Compound, Theory, Mass density (ρ) [g/cc]
amorphous Se74Sb13Si13, an ML model of a learned potential, 4.13